Predictions of a model fitted to DFT for materials that may not exist (not calculations).

We ran ML-DFT (r2SCAN) on melt-quenched amorphous (Nb2O5)0.71(Ta2O5)0.29 (remark: a learned potential made the glass) and found that its static dielectric constant is 22.7.
We ran ML-r2SCAN+rVV10 on bilayer BaAl2S4 (remark: this method failed a lab check) and found that its work of separation is 0.279 J/m².
When melt-quenched amorphous (La2O3)0.227(SiO2)0.429(MgO)0.344 is calculated with ML-DFT (r2SCAN) (remark: a learned potential made the glass), the estimated gap with tail states is 4.36 eV.
When Bi solute in hcp Co at 800 K is calculated with ML-DFT (r2SCAN), the free energy of segregation to grain boundaries is -0.95 eV.
We ran ML-r2SCAN+rVV10 with HSE06 band edges on Er on Ca's site in CaSe [Fm-3m] (in the growth that favours it most) (remark: further charges may be stable) and found that its formation energy with Fermi level in mid gap is -0.96 eV.
We ran ML-DFT (r2SCAN) on a (100)-oriented surface of KHI2 [I4/mcm, No. 140] and found that its surface energy is 0.10 J/m².
We ran ML-r2SCAN+U on MoVAlO4 [Imma, No. 74] and found that its bulk modulus is 198 GPa.
When CuErO2 [R-3m, No. 166] is calculated with ML-r2SCAN+U and HSE06, the static permittivity is 9.8.